These calculated values have been blurred a little, so none is exact.

Going by approximate r²SCAN, the relative energy when substituting for Ge in the bulk-like region of Ge (main interface site = 0) for interstitial Cl at the Ge/Si(001) interface (1.69×10¹⁴ atoms/cm²) (remark: another sort of site lies lower) should be -0.60 eV.
Result for interstitial Na at the Si0.5Ge0.5/Si(110) interface (1.19×10¹⁴ atoms/cm²) (remark: the alloy is an ordered stand-in), approximate r²SCAN level, energy change on moving from the main interface site to an interstitial site in the interior of Si0.5Ge0.5: 0.0 eV.
Applied to an interfacial C_Ge or C_Si defect in the Si0.75Ge0.25/Si(001) heterostructure (1.69×10¹⁴ atoms/cm²) (remark: the alloy is an ordered stand-in), approximate HSE gives the relative energy when substituting for Si in the bulk-like region of Si (main interface site = 0) as 0.11 eV.
Within the approximate r²SCAN approximation, the interstitial site energy at the interface, referenced to the main interface site for H as an interstitial at the interface of AlN on GaN(0001) (2.85×10¹⁴ per cm²) takes the value about 0.0 eV.
For Mg substituting for Al, Ga or In at the In0.5Al0.5As/In0.5Ga0.5As(001) interface (1.44×10¹⁴ atoms/cm²), the energy with respect to the main interfacial site when substituting for gallium in the fourth atomic layer of In0.5Ga0.5As expected from approximate HSE is 0.0 eV.
Using approximate r²SCAN, we find that the solute energy relative to the main interface site (substituted for Ge, second atomic layer on the Si0.5Ge0.5 side) for an interfacial Al_Ge or Al_Si defect in the Si0.5Ge0.5/Si(110) heterostructure (1.19×10¹⁴ atoms/cm²) (remark: the alloy is an ordered stand-in) is 0.0 eV.
The approximate r²SCAN data give the relative energy when substituting for Si in the 5th Si atomic layer (main interface site = 0) for an interfacial Bi_Ge or Bi_Si defect in the Si0.5Ge0.5/Si(110) heterostructure (1.19×10¹⁴ atoms/cm²) (remark: the alloy is an ordered stand-in) as 0.01 eV.
The approximate r²SCAN prediction for the E(Si site, 7th Si atomic layer) − E(main interface site) of Be_Si at the GaP/Si(001) heterointerface (1.69×10¹⁴ atoms/cm²) is 1.08 eV.
Next is an interfacial Ga_Ge or Ga_Si defect in the Si0.5Ge0.5/Si(001) heterostructure (1.69×10¹⁴ atoms/cm²) (remark: the alloy is an ordered stand-in), where approximate HSE puts the solute energy relative to the main interface site (substituted for Si, second atomic layer on the Si0.5Ge0.5 side) at 0.0 eV.
The energy difference, interstitial in the Si interior minus principal interface site for interstitial Li at the Si0.5Ge0.5/Si(110) interface (1.19×10¹⁴ atoms/cm²) (remark: the alloy is an ordered stand-in), according to approximate HSE, is 0.09 eV.
For reference, the approximate r²SCAN energy on the Al site in the first atomic layer of Al0.5Ga0.5As relative to the main interface site for a substitutional B impurity (Al or Ga site) at the Al0.5Ga0.5As/GaAs(001) interface (1.56×10¹⁴ atoms/cm²) is about 0.03 eV.
In this work, the energy change on moving the impurity from the main interface site to a substitutional site in the first germanium atomic layer for N_Ge at the GaAs/Ge(110) heterointerface (1.46×10¹⁴ atoms/cm²) at the approximate HSE level is about 0.00 eV.
Evaluating the energy change on moving the impurity from the main interface site to a substitutional site in the first silicon atomic layer for an interfacial Bi_Ge or Bi_Si defect in the Si0.5Ge0.5/Si(111) heterostructure (1.95×10¹⁴ atoms/cm²) (remark: the alloy is an ordered stand-in) with approximate r²SCAN gives about -0.02 eV.
Estimated energy change on moving the impurity from the main interface site to a substitutional site in the first germanium atomic layer for the Ge/Si(110) heterostructure with an interfacial Ge or Si atom replaced by Sb (1.59×10¹⁴ atoms/cm²) (approximate r²SCAN): 0.01 eV.
